# Estimates from a network trained on simulations

ML-r²SCAN run on WPd₂Sn₂₄Ni₂₁ (I4/mmm, no. 139) finished: Drude plasma energy ħΩ_p = 3.8 eV
ML-r²SCAN run on Pt₃IrCo₂HfO (P-42m, no. 111) finished: Drude plasma energy ħΩ_p = 3.0 eV
ML-r²SCAN run on InAg₃Se₄ (I-42m, no. 121) finished: Drude plasma energy ħΩ_p = 2.9 eV
ML-r²SCAN+rVV10, from the Fermi surface run on RuTa₂Te₄ (P-1, no. 2) finished: average Drude plasma frequency = 1.4 eV
ML-r²SCAN run on CuZn3 (Cmcm) finished: Drude plasma energy ħΩ_p = 8.6 eV
ML-r²SCAN run on PbIr₆Sn₂Cr₃ (Cmcm, no. 63) finished: Drude plasma energy ħΩ_p = 2.5 eV
ML-r²SCAN run on Ni₂InMn (Cm, no. 8) finished: Drude plasma energy ħΩ_p = 5.4 eV
ML-r²SCAN, from the Fermi surface run on ordered MnRh₂Ga₀.₅Al₀.₅ (P4/mmm, no. 123) finished: average Drude plasma frequency = 3.9 eV
ML-r²SCAN run on Al₂Nb₃C (P4₁32, no. 213) finished: plasma energy ħω_p (r2SCAN) = 2.0 eV
ML-r²SCAN run on SnIrNp (Amm2, no. 38) finished: Drude plasma energy ħΩ_p = 1.7 eV
ML-r²SCAN run on Au₃PtSnBa₂ (Fm-3m, no. 225) finished: plasma energy ħω_p (r2SCAN) = 3.6 eV
ML-r²SCAN run on Mg₂SiAl₉ (P4/mmm, no. 123) finished: Drude plasma energy ħΩ_p = 9.2 eV
ML-r²SCAN run on Pt₂NiMo₂ (Immm, no. 71) finished: Drude plasma energy ħΩ_p = 5.0 eV
ML-r²SCAN+U run on IrMnSr₂O₆ (I4/m, no. 87) finished: Drude plasma energy ħΩ_p = 1.8 eV
ML-r²SCAN+rVV10, from the Fermi surface run on HgIrSb (F-43m, no. 216) finished: average Drude plasma frequency = 6.2 eV
ML-r²SCAN run on Ti2GaAl6 (C2/m) finished: Drude plasma energy ħΩ_p = 3.7 eV
ML-r²SCAN+rVV10 run on BaSrCu2Bi2P2 (Pnnm) finished: Drude plasma energy ħΩ_p = 3.6 eV
ML-r²SCAN run on ScV2 (P63/mmc) finished: Drude plasma energy ħΩ_p = 2.4 eV
ML-r²SCAN+rVV10 run on Sn₅Y₃BaTe₈ (Cmmm, no. 65) finished: Drude plasma energy ħΩ_p = 2.9 eV
ML-r²SCAN run on Ta₁₆Cu₇Si₈Ru (P3m1, no. 156) finished: Drude plasma energy ħΩ_p = 2.2 eV
ML-r²SCAN run on Al₁₂GaZn₆ (P4/mmm, no. 123) finished: Drude plasma energy ħΩ_p = 9.1 eV
ML-r²SCAN run on MoMn2 (I4/mmm) finished: Drude plasma energy ħΩ_p = 3.4 eV
ML-r²SCAN+rVV10 run on Bi₂Cs₃ (C2/c, no. 15) finished: Drude plasma energy ħΩ_p = 0.9 eV
ML-r²SCAN run on Ta₅As₃ (I4/mcm, no. 140) finished: Drude plasma energy ħΩ_p = 3.2 eV
ML-r²SCAN run on HfMg4Sc (C2/m) finished: Drude plasma energy ħΩ_p = 3.5 eV
ML-r²SCAN run on Co₁₀Ga₁₂Nd₂La (P-3m1, no. 164) finished: Drude plasma energy ħΩ_p = 2.3 eV
ML-r²SCAN run on Pt8Zn2O (Immm) finished: Drude plasma energy ħΩ_p = 3.6 eV
ML-r²SCAN run on MnW₂Ti (P4/nmm, no. 129) finished: Drude plasma energy ħΩ_p = 4.5 eV
ML-r²SCAN run on Zr₆NGe₂ (P-62m, no. 189) finished: Drude plasma energy ħΩ_p = 2.6 eV
ML-r²SCAN run on PdPtZn (I4mm) finished: Drude plasma energy ħΩ_p = 7.1 eV
ML-r²SCAN run on Fe2PdAl (Fm-3m) finished: Drude plasma energy ħΩ_p = 6.2 eV
ML-r²SCAN run on Ca12Ag6In (Im-3) finished: Drude plasma energy ħΩ_p = 2.3 eV